# Learned estimates of DFT results

When Co3Ge2 [P-6m2] is calculated with ML-DFT (r2SCAN), the mean linear thermal expansion at 300 K is 13.6 ppm/K.
We ran ML-r2SCAN, quasi-harmonic to first order on Zn7Sb2S2N4O4 [#1] and found that its mean linear thermal expansion at 300 K by r2SCAN is 4.5 10⁻⁶/K.
We ran ML-DFT (r2SCAN) on V2Ta3Y24Ge6 [#165] and found that its mean linear thermal expansion at 300 K is 9.7 ppm/K.
We ran ML-r2SCAN, quasi-harmonic to first order on Cu18InAs6 [#162] and found that its mean linear thermal expansion at 300 K by r2SCAN is 20.5 10⁻⁶/K.
We ran ML-r2SCAN, quasi-harmonic to first order on Be5K2As4 [#63] and found that its mean linear thermal expansion at 300 K by r2SCAN is 15.1 10⁻⁶/K.
When Sr2GeO4 [#14] is calculated with ML-DFT (r2SCAN), the mean linear thermal expansion at 300 K is 11.4 ppm/K.
When CsMoSbO6 [Ima2] is calculated with ML-DFT (r2SCAN), the mean linear thermal expansion at 300 K is 8.1 ppm/K.
When SrSi8As3 [C2/m] is calculated with ML-DFT (r2SCAN), the mean linear thermal expansion at 300 K is 7.0 ppm/K.
We ran ML-r2SCAN, quasi-harmonic to first order on MoC [#109] and found that its mean linear thermal expansion at 300 K by r2SCAN is 3.9 10⁻⁶/K.
When K8As2Po [Immm] is calculated with ML-r2SCAN+rVV10, quasi-harmonic to first order, the mean linear thermal expansion at 300 K by r2SCAN is 32.8 10⁻⁶/K.
When Ba2ZnB2S6 [C2/m] is calculated with ML-r2SCAN+rVV10, the mean linear thermal expansion at 300 K is 17.2 ppm/K.
When Al3In12Ga4Sn [P213] is calculated with ML-r2SCAN, quasi-harmonic to first order, the mean linear thermal expansion at 300 K by r2SCAN is 19.2 10⁻⁶/K.
When K3GdB2O6 [#58] is calculated with ML-r2SCAN, quasi-harmonic to first order, the mean linear thermal expansion at 300 K by r2SCAN is 15.5 10⁻⁶/K.
When In2Mg3Se6 [#146] is calculated with ML-DFT (r2SCAN), the mean linear thermal expansion at 300 K is 7.1 ppm/K.
When Al2Cu2PtPdZr2 [#115] is calculated with ML-r2SCAN, quasi-harmonic to first order, the mean linear thermal expansion at 300 K by r2SCAN is 11.6 10⁻⁶/K.
We ran ML-r2SCAN, quasi-harmonic to first order on BaAu2F8 [I422] and found that its mean linear thermal expansion at 300 K by r2SCAN is 20.9 10⁻⁶/K.
We ran ML-DFT (r2SCAN) on AlZr3N [#63] and found that its mean linear thermal expansion at 300 K is 6.8 ppm/K.
We ran ML-DFT (r2SCAN) on WTiN2 [#194] and found that its mean linear thermal expansion at 300 K is 7.4 ppm/K.
We ran ML-r2SCAN, quasi-harmonic to first order on RhFe6VSr8O24 [#221] and found that its mean linear thermal expansion at 300 K by r2SCAN is 13.6 10⁻⁶/K.
When Pt2LiNa3O6 [#12] is calculated with ML-r2SCAN+U, the mean linear thermal expansion at 300 K is 14.9 ppm/K.
When ReC [#221] is calculated with ML-r2SCAN, quasi-harmonic to first order, the mean linear thermal expansion at 300 K by r2SCAN is 4.6 10⁻⁶/K.
When Ba7LaIr7Rh3O27 [Amm2] is calculated with ML-r2SCAN, quasi-harmonic to first order, the mean linear thermal expansion at 300 K by r2SCAN is 7.7 10⁻⁶/K.
We ran ML-r2SCAN, quasi-harmonic to first order on Pt7Pd3 [#12] and found that its mean linear thermal expansion at 300 K by r2SCAN is 10.0 10⁻⁶/K.
We ran ML-DFT (r2SCAN) on SrZnGe [P63/mmc] and found that its mean linear thermal expansion at 300 K is 14.9 ppm/K.